formula	symmetry	system	theory	remark	result
Ti in Mo at 500 K	-	-	ML-r2SCAN	-	GB segregation free energy -0.12 eV
melt-quenched amorphous Hf0.96Si0.04O0.839N0.774	-	-	ML-r2SCAN	a learned potential made the glass	static dielectric constant ε_0 24.2
SnNiF6	P-1, no. 2	-	ML-r²SCAN+U and HSE06	-	optical dielectric constant 2.25
SnInYCl6	P2_1, no. 4	-	ML-r²SCAN+rVV10	-	formation energy from the elements -1.79 eV atom⁻¹
melt-quenched amorphous Ti59Ta35H6 (mass density 2.531 g cm⁻³)	-	-	ML-r²SCAN+rVV10	a learned potential made the glass	modulus of elasticity in tension 120 GPa
Ru	P6_3/mmc, no. 194	dilute limit of W doping	ML-r2SCAN	-	heat of solution ΔH_sol from the pure element -0.19 eV
Ti4Sr3RaO12	P4/mmm, no. 123	O vacancy defect, in the growth that favours it most	ML-r²SCAN with HSE06 band edges	further charges may be stable	energy of defect formation with the Fermi level at the gap centre -2.72 eV
BiOBr monolayer contacted by TiC(100)	-	-	ML-r²SCAN+rVV10	-	unrelaxed work of adhesion 0.33 J/m^2
Cu3Au(111) in contact with TiO2(101) (rutile structure)	-	-	ML-r²SCAN+rVV10 with HSE06 band edges	-	electron injection barrier 0.44 eV
crystalline Mo3Ru on amorphous Al2O3	-	-	ML-r2SCAN	a learned potential made the glass; this method failed a lab check	WF_eff 4.35 eV
GaNaCs2P2	Ibam, no. 72	one phosphorus and one cesium atom with their lattice sites swapped, charge: 0	ML-r2SCAN	-	energy cost of swapping two nearby atoms 3.87 eV
Ir(111) on MgWO4(010) (wolframite structure)	-	-	ML-r²SCAN+rVV10 with HSE06 band edges	-	electron injection barrier 1.15 eV